Estimates for ideal, clean interfaces

Calculations on the Ba2Nb5O9 (001) (P4/mmm)/FeCo (110) (Pm-3m) interface with ML-predicted r²SCAN+rVV10 yield a separation work of 2.17 J m⁻².

Calculations on La (111) on top of VSi-terminated A15-type V3Si (001) with ML-predicted r²SCAN+rVV10 (remark: this method has passed no lab check, and failed one on pairs that react) yield an ideal work of separation (W_sep) of 3.03 J m⁻².

Calculations on the Ti5Si4 (001) (P41212)/TaMoN (001) (P4/nmm) interface with ML-predicted r²SCAN+rVV10 yield a separation work of 2.4 J m⁻².

With ML-predicted r²SCAN+rVV10, we obtain for Pbcn W2C(101) on P-3m1 NiTe2(0001) a separation work of 2.51 J m⁻².

With ML-predicted r²SCAN+rVV10, we obtain for Pm-3m HoMg(110) on F-43m AlP(110) (remark: this method failed a lab check: work of separation) a separation work of 2.22 J m⁻².

With ML-predicted r²SCAN+rVV10, we obtain for the InAs (110) (F-43m)/Cu2CdSiTe4 (103) (I-42m) interface a separation work of 0.62 J m⁻².

Calculations on the GaPO4 (10-10) (P3121)/CuAlO2 (11-20) (P63/mmc) interface with ML-predicted r²SCAN+rVV10 yield a separation work of 0.94 J m⁻².

With ML-predicted r²SCAN+rVV10, we obtain for the Hf (10-10) (P63/mmc)/GaN (11-20) (P63mc) interface (remark: this method failed a lab check: work of separation) a separation work of 3.29 J m⁻².

With ML-predicted r²SCAN+rVV10, we obtain for the Al (111) (Fm-3m)/NaCl (100) (Fm-3m) interface (remark: this method failed a lab check: work of separation) a separation work of 0.25 J m⁻².

With ML-predicted r²SCAN+rVV10, we obtain for the Ag3PS4 (100) (Pmn21)/Ag2BaGeS4 (001) (I-42m) interface a separation work of 0.66 J m⁻².

Calculations on the MgF2 (110) (P42/mnm)/MgCO3 (10-14) (R-3c) interface with ML-predicted r²SCAN+rVV10 yield a separation work of 0.52 J m⁻².

With ML-predicted r²SCAN+rVV10, we obtain for the TbN (100) (Fm-3m)/NaAlF4 (010) (Cmcm) interface a separation work of 0.69 J m⁻².

With ML-predicted r²SCAN+rVV10, we obtain for the Pb (111) (Fm-3m)/Nb5Se4 (110) (I4/m) interface a separation work of 0.83 J m⁻².

Calculations on the Ti2AlN (0001) (P63/mmc)/CaCO3 (0001) (R-3c) interface with ML-predicted r²SCAN+rVV10 (remark: this method failed a lab check: work of separation) yield a separation work of 2.29 J m⁻².

Calculations on Pm-3m BaSnO3(100) on Pnma SrZrO3(101) with ML-predicted r²SCAN+rVV10 yield a separation work of 3.11 J m⁻².

Calculations on the Xe (110) (Fm-3m)/BP (110) (F-43m) interface with ML-predicted r²SCAN+rVV10 yield a separation work of 0.19 J m⁻².

With ML-predicted r²SCAN+rVV10, we obtain for the FeCo (110) (Pm-3m)/AlSb (100) (F-43m) interface (remark: this method failed a lab check: work of separation) a separation work of 2.14 J m⁻².

Calculations on the V (100) (Im-3m)/YCu5 (10-10) (P6/mmm) interface with ML-predicted r²SCAN+rVV10 yield a separation work of 3.27 J m⁻².

Calculations on P42/mnm IrO2(110) on P63/mmc Mo2GaC(10-10) with ML-predicted r²SCAN+rVV10 yield a separation work of 2.43 J m⁻².

With ML-predicted r²SCAN+rVV10, we obtain for the Ag (100) (Fm-3m)/Cu (110) (Fm-3m) interface a separation work of 2.5 J m⁻².

With ML-predicted r²SCAN+rVV10, we obtain for the CoSn2 (101) (I4/mcm)/YSi2 (103) (I41/amd) interface a separation work of 1.34 J m⁻².

With ML-predicted r²SCAN+rVV10, we obtain for the Mo3B2 (201) (P4/mbm)/LiTl (110) (Pm-3m) interface a separation work of 2.29 J m⁻².

Calculations on the LaGaO3 (001) (Pnma)/Na2S (110) (Fm-3m) interface with ML-predicted r²SCAN+rVV10 yield a separation work of 1 J m⁻².

Calculations on the VH2 (111) (Fm-3m)/BaPdS2 (010) (Cmcm) interface with ML-predicted r²SCAN+rVV10 (remark: this method failed a lab check: work of separation) yield a separation work of 0.57 J m⁻².

Calculations on Ru(0001) on ScPO4(100) (zircon structure) with ML-predicted r²SCAN+rVV10 (remark: this method failed a lab check: a work of adhesion's change between two substrates) yield an ideal work of separation (W_sep) of 0.85 J m⁻².

With ML-predicted r²SCAN+rVV10, we obtain for the Ag (100) (Fm-3m)/FePt (001) (P4/mmm) interface a separation work of 2.69 J m⁻².

With ML-predicted r²SCAN+rVV10, we obtain for the YbIn (111) (Pm-3m)/TaC (100) (Fm-3m) interface a separation work of 1.81 J m⁻².

With ML-predicted r²SCAN+rVV10, we obtain for the BAs (110) (F-43m)/CrSBr (001) (Pmmn) interface a separation work of 0.32 J m⁻².

With ML-predicted r²SCAN+rVV10, we obtain for La (001) on top of monoclinic tungsten trioxide-type WO3 (−101) (remark: this method failed a lab check: a work of adhesion's change between two substrates) an ideal work of separation (W_sep) of 2.16 J m⁻².

Calculations on Ni (001) on top of Ga2O3 (100) (β-gallia type) with ML-predicted r²SCAN+rVV10 (remark: this method failed a lab check: a work of adhesion's change between two substrates) yield an ideal work of separation (W_sep) of 1.24 J m⁻².

Calculations on the HfB2 (11-20) (P6/mmm)/AlN (11-20) (P63mc) interface with ML-predicted r²SCAN+rVV10 (remark: this method failed a lab check: work of separation) yield a separation work of 2.48 J m⁻².

With ML-predicted r²SCAN+rVV10, we obtain for the BaTiO3 (110) (P4mm)/PbZrO3 (001) (Pbam) interface a separation work of 1.27 J m⁻².